# A fitted model's guesses for materials that may not exist (not simulated directly)

At the ML-hybrid DFT (HSE06) level, the magnesium ruthenium germanide Mg2RuGe (space group P63/mmc, no. 194) shows an estimated energy band gap of 0.0 eV.
At the ML-hybrid DFT (HSE06) level, Sr2CoTiO6 (space group R-3) shows an estimated energy band gap of 2.1 eV.
At the ML-hybrid DFT (HSE06) level, Lu5Si3N9 (space group Aea2, no. 41) shows an estimated energy band gap of 3.3 eV.
At the ML-hybrid DFT (HSE06) level, PdSCl2 (space group P-1) shows an estimated energy band gap of 2.5 eV.
At the ML-hybrid DFT (HSE06) level, Fr3RbCa4Co4H24 (space group Pmm2, no. 25) shows an estimated energy band gap of 3.6 eV.
According to ML-hybrid DFT (HSE06), BaPbFeTiO6 (space group P4mm, no. 99) has an estimated energy band gap of 1.4 eV.
According to ML-GW (G0W0 from r²SCAN), HoAlGeO5 (space group P-42m, no. 111) (remark: 4f levels left out) has an estimated energy band gap of 6.7 eV.
According to ML-hybrid DFT (HSE06), Ba2OIF (space group Cmme, no. 67) has an estimated energy band gap of 4.3 eV.
According to ML-HSE06+D3, ThHOBr (space group R-3m, no. 166) has an estimated energy band gap of 4.6 eV.
According to ML-hybrid DFT (HSE06), Cs8Ta2CdIn10P18 (space group P-1, no. 2) has an estimated energy band gap of 1.7 eV.
At the ML-hybrid DFT (HSE06) level, the rubidium uranium tin selenide Rb2USnSe4 (space group P2/m, no. 10) shows an estimated energy band gap of 1.7 eV.
At the ML-hybrid DFT (HSE06) level, Ca12H15N3O (space group P-1, no. 2) shows an estimated energy band gap of 3.3 eV.
At the ML-hybrid DFT (HSE06) level, TiCo4Ni (space group F-43m) shows an estimated energy band gap of 0.0 eV.
According to ML-DD-r²SCANH with spin-orbit coupling, Cs4KSiAsS6 (space group R-3m, no. 166) has an estimated energy band gap of 4.3 eV.
According to ML-HSE06+D3, the rubidium sodium lithium telluride Rb3Na2Li5Te5 (space group P4/nmm, no. 129) has an estimated energy band gap of 2.9 eV.
At the ML-hybrid DFT (HSE06) level, K2MoCl4F2 (space group Fmmm, no. 69) shows an estimated energy band gap of 2.1 eV.
According to ML-hybrid DFT (HSE06), Rb2Ga2SiSe6 (space group Fdd2) has an estimated energy band gap of 3.2 eV.
At the ML-hybrid DFT (HSE06) level, BaAgSbO5 (space group P21/c) shows an estimated energy band gap of 2.5 eV.
According to ML-hybrid DFT (HSE06), CaSF6 (space group P21, no. 4) has an estimated energy band gap of 6.4 eV.
At the ML-hybrid DFT (HSE06) level, MnSn2GeO8 (space group Pmmm, no. 47) shows an estimated energy band gap of 2.4 eV.
According to ML-GW (G0W0 from HSE06), Rb3BaCuP2 (space group P-1) has an estimated energy band gap of 1.7 eV.
According to ML-hybrid DFT (HSE06), the barium copper oxide BaCuO2 (space group P4/mmm, no. 123) has an estimated energy band gap of 1.6 eV.
At the ML-GW (G0W0 from HSE06) level, AgNaHgGeS4 (space group I-4) shows an estimated energy band gap of 2.3 eV.
According to ML-hybrid DFT (HSE06), Fe72AsO72N23 (space group P3m1) has an estimated energy band gap of 1.8 eV.